compound; functional; remark; result
In0.375Al0.625P–In0.5Al0.5As heterointerface, strained to InP (001); ML-HSE06 with spin–orbit coupling; this method failed a lab check; band offset VBM(In0.375Al0.625P) − VBM(In0.5Al0.5As) -0.27 eV
In0.5Ga0.5As–MgS0.375Se0.625 heterointerface, strained to InP (001); ML-HSE06 with spin–orbit coupling; this method failed a lab check; band offset VBM(In0.5Ga0.5As) − VBM(MgS0.375Se0.625) 1.94 eV
InP–In0.8125Al0.1875As heterointerface, strained to GaAs (001); ML-HSE06 with spin–orbit coupling; this method failed a lab check; band offset VBM(InP) − VBM(In0.8125Al0.1875As) -0.48 eV
In0.4375Al0.5625As0.5625P0.4375–In0.875Al0.125As heterointerface, strained to InP (110); ML-HSE06 with spin–orbit coupling; this method failed a lab check; band offset VBM(In0.4375Al0.5625As0.5625P0.4375) − VBM(In0.875Al0.125As) -0.47 eV
GaSb–In0.1875Al0.8125As0.5Sb0.5 heterointerface, strained to AlSb (001); ML-HSE06 with spin–orbit coupling; this method failed a lab check; band offset VBM(GaSb) − VBM(In0.1875Al0.8125As0.5Sb0.5) 0.54 eV
In0.1875Ga0.8125Sb–In0.5Ga0.5As0.9375P0.0625 heterointerface, strained to InP (110); ML-HSE06 with spin–orbit coupling; this method failed a lab check; band offset VBM(In0.1875Ga0.8125Sb) − VBM(In0.5Ga0.5As0.9375P0.0625) 0.99 eV
InP/In0.5625Ga0.4375As on GaAs(001); ML-HSE06 with spin–orbit coupling; this method failed a lab check; band offset VBM(InP) − VBM(In0.5625Ga0.4375As) -0.49 eV
Hg0.0625Zn0.9375S0.875Se0.125/ZnS0.75Se0.25 on ZnS0.9375Se0.0625(001); ML-HSE06 with spin–orbit coupling; this method failed a lab check; band offset VBM(Hg0.0625Zn0.9375S0.875Se0.125) − VBM(ZnS0.75Se0.25) -0.05 eV
Al0.9375Ga0.0625Sb–In0.4375Ga0.5625As0.4375Sb0.5625 heterointerface, strained to InP (001); ML-HSE06 with spin–orbit coupling; this method failed a lab check; band offset VBM(Al0.9375Ga0.0625Sb) − VBM(In0.4375Ga0.5625As0.4375Sb0.5625) -0.16 eV
In0.625Ga0.375P0.625Sb0.375–In0.1875Al0.8125As0.125Sb0.875 heterointerface, strained to InP (001); ML-HSE06 with spin–orbit coupling; this method failed a lab check; band offset VBM(In0.625Ga0.375P0.625Sb0.375) − VBM(In0.1875Al0.8125As0.125Sb0.875) -0.22 eV
In0.125Al0.875N–Cd0.0625Zn0.9375O heterointerface, strained to ZnO (10−10); ML-HSE06 with spin–orbit coupling; this method failed a lab check; band offset VBM(In0.125Al0.875N) − VBM(Cd0.0625Zn0.9375O) -0.44 eV
In0.5Al0.125Ga0.375As–Al0.1875Ga0.8125Sb heterointerface, strained to GaP (110); ML-HSE06 with spin–orbit coupling; this method failed a lab check; band offset VBM(In0.5Al0.125Ga0.375As) − VBM(Al0.1875Ga0.8125Sb) -0.93 eV
In0.375Ga0.625N–In0.125Al0.875N heterointerface, strained to GaN (0001); ML-HSE06 with spin–orbit coupling; this method failed a lab check; band offset VBM(In0.375Ga0.625N) − VBM(In0.125Al0.875N) 0.83 eV
In0.5Al0.5As/AlAs on GaP0.125Sb0.875(001); ML-HSE06 with spin–orbit coupling; this method failed a lab check; band offset VBM(In0.5Al0.5As) − VBM(AlAs) 0.08 eV
Mg0.125Zn0.875O–Mg0.3125Zn0.6875O heterointerface, strained to ZnO (10−10); ML-HSE06 with spin–orbit coupling; this method failed a lab check; band offset VBM(Mg0.125Zn0.875O) − VBM(Mg0.3125Zn0.6875O) 0.19 eV
In0.1875Ga0.8125N/Mg0.0625Cd0.125Zn0.8125O on GaN(0001); ML-HSE06 with spin–orbit coupling; this method failed a lab check; band offset VBM(In0.1875Ga0.8125N) − VBM(Mg0.0625Cd0.125Zn0.8125O) 0.10 eV
Zn0.5Cd0.5S/Hg0.0625Mg0.9375S on GaAs(001); ML-HSE06 with spin–orbit coupling; this method failed a lab check; band offset VBM(Zn0.5Cd0.5S) − VBM(Hg0.0625Mg0.9375S) 0.70 eV
In0.375Ga0.625As0.3125P0.6875–In0.125Al0.875As heterointerface, strained to GaAs (110); ML-HSE06 with spin–orbit coupling; this method failed a lab check; band offset VBM(In0.375Ga0.625As0.3125P0.6875) − VBM(In0.125Al0.875As) 0.14 eV
GaAs–Hg0.1875Zn0.375Mg0.4375S0.4375Se0.5625 heterointerface, strained to Al0.9375Ga0.0625As0.3125P0.6875 (001); ML-HSE06 with spin–orbit coupling; this method failed a lab check; band offset VBM(GaAs) − VBM(Hg0.1875Zn0.375Mg0.4375S0.4375Se0.5625) 1.26 eV
Si0.09375Ge0.90625/AlSb on InP(001); ML-HSE06 with spin–orbit coupling; this method failed a lab check; band offset VBM(Si0.09375Ge0.90625) − VBM(AlSb) 0.27 eV
Al0.8125Ga0.1875As0.25Sb0.75–Al0.9375Ga0.0625Sb heterointerface, strained to In0.0625Ga0.9375Sb (001); ML-HSE06 with spin–orbit coupling; this method failed a lab check; band offset VBM(Al0.8125Ga0.1875As0.25Sb0.75) − VBM(Al0.9375Ga0.0625Sb) 0.00 eV
In0.1875Ga0.8125N/AlN on GaN(0001); ML-HSE06 with spin–orbit coupling; this method failed a lab check; band offset VBM(In0.1875Ga0.8125N) − VBM(AlN) 0.76 eV
AlAs0.25Sb0.75/GaAs0.4375Sb0.5625 on InP(001); ML-HSE06 with spin–orbit coupling; this method failed a lab check; band offset VBM(AlAs0.25Sb0.75) − VBM(GaAs0.4375Sb0.5625) -0.24 eV
In0.75Al0.25As–In0.5625Al0.4375As0.4375Sb0.5625 heterointerface, strained to GaSb (001); ML-HSE06 with spin–orbit coupling; this method failed a lab check; band offset VBM(In0.75Al0.25As) − VBM(In0.5625Al0.4375As0.4375Sb0.5625) -0.28 eV
Al0.875Ga0.125As–In0.9375Al0.0625P heterointerface, strained to InAs0.375P0.625 (001); ML-HSE06 with spin–orbit coupling; this method failed a lab check; band offset VBM(Al0.875Ga0.125As) − VBM(In0.9375Al0.0625P) 0.16 eV
InAs0.4375P0.5625–AlAs heterointerface, strained to In0.375Al0.625As (001); ML-HSE06 with spin–orbit coupling; this method failed a lab check; band offset VBM(InAs0.4375P0.5625) − VBM(AlAs) 0.32 eV
Si0.375Ge0.625–Si0.78125Ge0.21875 heterointerface, strained to InP (001); ML-HSE06 with spin–orbit coupling; this method failed a lab check; band offset VBM(Si0.375Ge0.625) − VBM(Si0.78125Ge0.21875) 0.22 eV
ZnS0.4375Se0.5625–GaAs0.875P0.125 heterointerface, strained to GaAs (110); ML-HSE06 with spin–orbit coupling; this method failed a lab check; band offset VBM(ZnS0.4375Se0.5625) − VBM(GaAs0.875P0.125) -1.09 eV
AlAs0.1875P0.8125–Si0.125Ge0.875 heterointerface, strained to GaAs (110); ML-HSE06 with spin–orbit coupling; this method failed a lab check; band offset VBM(AlAs0.1875P0.8125) − VBM(Si0.125Ge0.875) -1.43 eV
GaN/In0.125Al0.4375Ga0.4375N on Al0.75Ga0.25N(0001); ML-HSE06 with spin–orbit coupling; this method failed a lab check; band offset VBM(GaN) − VBM(In0.125Al0.4375Ga0.4375N) 0.13 eV
Zn0.5Cd0.5Se/Cd0.4375Mg0.5625Se on GaSb(110); ML-HSE06 with spin–orbit coupling; this method failed a lab check; band offset VBM(Zn0.5Cd0.5Se) − VBM(Cd0.4375Mg0.5625Se) 0.48 eV
AlAs0.8125P0.1875–Al0.375Ga0.625As0.25P0.75 heterointerface, strained to GaAs (001); ML-HSE06 with spin–orbit coupling; this method failed a lab check; band offset VBM(AlAs0.8125P0.1875) − VBM(Al0.375Ga0.625As0.25P0.75) -0.21 eV